Machine-learning estimates, not calculations

Q: What does ML-estimated hybrid DFT (HSE06) give for a carbon-on-oxygen substitution complexed with a vacancy on the silicon sublattice in α-quartz SiO₂ in P3₂21?
A: The binding energy (positive if they attract) (C_O(0) + v_Si(-2) → C_O–v_Si(-2)) is 5.29 eV.

Task: estimate the surrogate DFT (r2SCAN) result for interstitial vanadium diffusion in SiC in F4̄3m (3C, q = +2).
Answer: migration barrier 2.77 eV

Q: What does estimated hybrid DFT (HSE06) give for a gallium-on-oxygen substitution complexed with a sulfur-on-nitrogen substitution in Si₂N₂O in Cmc2₁?
A: The binding energy (positive if they attract) (Ga_O(-1) + S_N(+1) → Ga_O–S_N(0)) is 1.33 eV.

Q: What does ML-estimated hybrid DFT (HSE06) give for an antimony-on-indium substitution complexed with a vacancy on the indium sublattice in cubic In₂O₃?
A: The binding energy (positive if they attract) (Sb_In(+2) + v_In(0) → Sb_In–v_In(+2)) is 0.77 eV.

Task: estimate the ML-estimated DFT (r2SCAN) result for Sᵢ migration in ZrO₂ in P4₂/nmc (tetragonal, q = 0).
Answer: migration barrier 0.92 eV

Q: What does ML-estimated DFT (r2SCAN) give for C migration by the interstitial mechanism in YOF in R-3m (rhombohedral, charge 0)?
A: The migration barrier is 1.6 eV.

Task: estimate the ML-predicted hybrid DFT (HSE06) result for Si on B's site next to interstitial Co in BN in F-43m (remark: shallow levels aren't counted).
Answer: transition level above valence band (+3/+2) 0.96 eV

Task: estimate the ML-hybrid DFT (HSE06) result for a lithium-on-zinc substitution complexed with interstitial potassium in B4 ZnO.
Answer: binding energy (positive if they attract) (Fermi level at the conduction band's bottom) 0.85 eV

Q: What does ML-estimated hybrid DFT (HSE06) give for an aluminum-on-gallium substitution complexed with a lithium-on-gallium substitution in zinc-blende GaAs in F4̄3m?
A: The binding energy (positive if they attract) (Al_Ga(0) + Li_Ga(-2) → Al_Ga–Li_Ga(-2)) is -0.02 eV.

Q: What does estimated hybrid DFT (HSE06) give for interstitial Cl next to interstitial Cr in diamond cubic Si in Fd-3m?
A: The binding energy (positive if they attract) (Fermi level at the conduction band's bottom) is 1.07 eV.

Task: estimate the surrogate hybrid DFT (HSE06) result for a titanium-on-aluminum substitution complexed with a tungsten-on-aluminum substitution in alpha-Al₂O₃.
Answer: binding energy (positive if they attract) (Ti_Al(+1) + W_Al(+2) → Ti_Al–W_Al(+3)) -0.78 eV

Q: What does ML-estimated hybrid DFT (HSE06) give for an antimony-on-indium substitution complexed with a selenium-on-oxygen substitution in InGaZnO₄ in P2/m (ordered alloy structure)?
A: The binding energy (positive if they attract) (between neutral defects) is -0.04 eV.

Q: What does ML-hybrid DFT (HSE06) give for As on Sc's site next to S on O's site in cubic Sc2O3 in Ia-3 (remark: shallow levels aren't counted)?
A: The transition level below conduction band (+4/+2) is 4.38 eV.

Task: estimate the estimated DFT (r2SCAN) result for Caᵢ migration in LaAlO₃ in R3̄c (rhombohedral, q = +2).
Answer: migration barrier 1.38 eV

Q: What does estimated hybrid DFT (HSE06) give for a gallium-on-molybdenum substitution complexed with interstitial nitrogen in molybdenite (MoS₂) in P6₃/mmc (remark: shallow levels aren't counted)?
A: The transition level above valence band (0/-1) is 0.23 eV.

Task: estimate the ML-predicted hybrid DFT (HSE06) result for vacancy-mediated titanium diffusion on the boron sublattice in BAs in F4̄3m (zinc-blende, q = -4).
Answer: migration barrier 3.81 eV

Task: estimate the ML-predicted hybrid DFT (HSE06) result for a boron-on-silicon substitution complexed with a nickel-on-germanium substitution in zinc-blende SiGe in F4̄3m (ordered alloy structure) (remark: shallow levels aren't counted).
Answer: transition level above valence band (-1/-2) 0.95 eV

Task: estimate the ML-DFT (r2SCAN) result for I migration by the vacancy mechanism in La2O3 in P-3m1 (hexagonal, on O's site, paired with a vacancy of O, charge +1).
Answer: migration barrier 2.82 eV

Q: What does ML-hybrid DFT (HSE06) give for a cadmium-on-gallium substitution complexed with a selenium-on-phosphorus substitution in 3C-GaP?
A: The binding energy (positive if they attract) (between neutral defects) is 2.82 eV.

Q: What does ML-predicted hybrid DFT (HSE06) give for interstitial chlorine complexed with interstitial lithium in 2H-WSe₂ (remark: shallow levels aren't counted)?
A: The transition level above valence band (+2/+1) is 0.69 eV.

Task: estimate the surrogate hybrid DFT (HSE06) result for As on Zn's site next to Cd on Zn's site in zinc-blende ZnS in F-43m.
Answer: binding energy (positive if they attract) (between neutral defects) 0.21 eV

Task: estimate the estimated DFT (r2SCAN) result for vacancy-mediated tantalum diffusion on the titanium sublattice in TiO₂ in P4₂/mnm (rutile, q = -3).
Answer: migration barrier 2.43 eV

Task: estimate the ML-hybrid DFT (HSE06) result for an indium-on-silicon substitution complexed with a tin-on-silicon substitution in β-Si₃N₄.
Answer: binding energy (positive if they attract) (In_Si(+1) + Sn_Si(0) → In_Si–Sn_Si(+1)) 0.01 eV

Q: What does estimated hybrid DFT (HSE06) give for a tantalum-on-gallium substitution complexed with a tantalum-on-gallium substitution in alpha-GaN?
A: The binding energy (positive if they attract) (between neutral defects) is 0.97 eV.